Estimates from a network trained on simulations for real and hypothetical materials (not calculations).

Ga₄Ru₅Rh (P6̄m2) was studied in ML-r2SCAN, where its colour CIELAB (L*) equals 81.4.
Within ML-r2SCAN, TiRuRh₆ (P4/mmm) is found to have a colour CIELAB (L*) of 88.8.
Within ML-r2SCAN, Zr₆Si (P4/nbm) is found to have a colour CIELAB (L*) of 80.2.
Within ML-r2SCAN, Zr₄Al₆Cu₃Pd₂ (C2) is found to have a colour CIELAB (L*) of 77.2.
Sc2SiB2 (Cmmm) was studied in ML-r2SCAN, where its colour CIELAB (L*) equals 73.3.
Y4Sr3Pt (R3) was studied in ML-r2SCAN, where its colour CIELAB (L*) equals 78.9.
Within ML-r2SCAN+rVV10, Ba₄ZnPtS₃ (Fmm2) is found to have a colour CIELAB (L*) of 51.1.
Pd₂PtAu₉ (P4/mmm) was studied in ML-r2SCAN, where its colour CIELAB (L*) equals 79.9.
Within ML-r2SCAN, Sr₃Rh₄Sn₄ (I4̄3m) is found to have a colour CIELAB (L*) of 73.1.
La₅Mg₄Ag (P4/mmm) was studied in ML-r2SCAN, where its colour CIELAB (L*) equals 81.2.
Within ML-r2SCAN, LaSc9Ga6Rh4 (P-3m1) is found to have a colour CIELAB (L*) of 75.0.
Within ML-r2SCAN, Sc3NiRu (P21/m) is found to have a colour CIELAB (L*) of 77.2.
Within ML-r2SCAN, ErNi2Ge2 (P-3) is found to have a colour CIELAB (L*) of 72.6.
Within ML-r2SCAN, Mg₂HfZn₈ (C2/m) is found to have a colour CIELAB (L*) of 85.5.
LaMg2Ga2 (P-3m1) was studied in ML-r2SCAN, where its colour CIELAB (L*) equals 79.1.
Rh₂AuZn₈ (C2/m) was studied in ML-r2SCAN, where its colour CIELAB (L*) equals 79.9.
SrMg2Cu4Al (R-3m) was studied in ML-r2SCAN, where its colour CIELAB (L*) equals 85.0.
Within ML-r2SCAN, Al₄V₂Ga₃Cu₁₇ (P6₃mc) is found to have a colour CIELAB (L*) of 82.2.
Pd₂CuGa (Cmcm) was studied in ML-r2SCAN, where its colour CIELAB (L*) equals 80.5.
TiRhPt₃ (C2/m) was studied in ML-r2SCAN, where its colour CIELAB (L*) equals 84.1.
Within ML-r2SCAN+rVV10, In2TeBi2 (Ibam) is found to have a colour CIELAB (L*) of 85.2.
Mg₆PtS₂ (P6̄2m) was studied in ML-r2SCAN, where its colour CIELAB (L*) equals 80.3.
Within ML-r2SCAN, YZr₂SiAg₂Cu₃ (Amm2) is found to have a colour CIELAB (L*) of 77.5.
Within ML-r2SCAN, La₁₄MnAl₂In₈Cu₁₄ (R3̄m) is found to have a colour CIELAB (L*) of 80.2.